Er₃CuAl₃In₂ [P6̄2m, #189] by ML-r²SCAN => G-modulus 53 GPa